Learned estimates of DFT results (not first-principles results).

- amorphous Ge38Se32Te30: an ML model of a learned potential density ρ 4.79 g/cm^3
- tetragonal NbPd₃ (001) with a hexagonal TiB₂ (10-12) overlayer: ML-r2SCAN+rVV10 (remark: this method failed a lab check) work of separation per unit area 4.65 J m⁻²